Machine-learning estimates, not calculations

Compound, Theory, Remark, Work of separation W_sep [J/m2]
face-centered cubic Pt (110)/proustite Ag₃AsS₃ (112̄0) interface, estimated r2SCAN+rVV10, this method failed a lab check: work of separation, 2.14
cubic InSb (100)/cubic SiC₂N₄ (100) interface, estimated r2SCAN+rVV10, -, 1.5
orthorhombic OsAs₂ (010)/monoclinic HgCdO₂ (111̄) interface, estimated r2SCAN+rVV10, -, 0.94
rhombohedral GeSb₂Te₄ (0001)/orthorhombic Ag₃PS₄ (010) interface, estimated r2SCAN+rVV10, -, 0.29
cubic LaSn₃ (100)/hexagonal Ru₇B₃ (101̄0) interface, estimated r2SCAN+rVV10, -, 3.17
W5Si3-type V₅Si₃ (110)/cubic ZrN (100) interface, estimated r2SCAN+rVV10, -, 3.63
hexagonal Tm (101̄1)/face-centered cubic Pt (100) interface, estimated r2SCAN+rVV10, -, 5.66
trigonal GeO₂ (101̄0)/palmierite-type Ba₃P₂O₈ (0001) interface, estimated r2SCAN+rVV10, -, 0.99
CsCl-type ErMg (100)/tetragonal Sr₂ZnN₂ (001) interface, estimated r2SCAN+rVV10, this method failed a lab check: work of separation, 2.28
Fm-3m Pt(110) on C2/m Sc2Si2O7(110), estimated r2SCAN+rVV10, this method failed a lab check: work of separation, 1.13
face-centered cubic Al (111)/hcp Er (101̄0) interface, estimated r2SCAN+rVV10, -, 2.53
CrSi2-type TaGe₂ (0001)/D0a Cu₃Al (001) interface, estimated r2SCAN+rVV10, -, 3.1
3C-Ag (110)/hexagonal YCuO₂ (112̄2) interface, estimated r2SCAN+rVV10, this method failed a lab check: work of separation, 1.02
hexagonal MgB₂ (101̄0)/rhombohedral RbSmO₂ (0001) interface, estimated r2SCAN+rVV10, this method failed a lab check: work of separation, 0.55
cubic ZrRh₃ (111)/cubic BP (110) interface, estimated r2SCAN+rVV10, this method failed a lab check: work of separation, 3.42
Pnma MoGe2(001) on C2/c BiVO4(010), estimated r2SCAN+rVV10, this method failed a lab check: work of separation, 1.35
A15 Nb₃Au (110)/A15 W (100) interface, estimated r2SCAN+rVV10, -, 5.58
Cu3Au-type HfIr₃ (100)/tetragonal WO₃ (001) interface, estimated r2SCAN+rVV10, this method failed a lab check: work of separation, 1.96
Fdd2 PtF4(010) on P63mc GaN(10-10), estimated r2SCAN+rVV10, -, 1.43
Au(001) on Nb-ended Nb2AlC(0001) (211 MAX structure), estimated r2SCAN+rVV10, "this method has passed no lab check, and failed one on pairs that react", 4.38
orthorhombic BaCO₃ (001)/tetragonal Ba₂TiSi₂O₈ (110) interface, estimated r2SCAN+rVV10, -, 1.33
cubic ScAl₃ (100)/pyrite-type PdAs₂ (100) interface, estimated r2SCAN+rVV10, -, 2.39
B2 PrCd (110)/rhombohedral PdCoO₂ (0001) interface, estimated r2SCAN+rVV10, -, 4.42
corundum-type Cr₂O₃ (101̄1)/cubic antiperovskite Ca₃PN (100) interface, estimated r2SCAN+rVV10, -, 2.28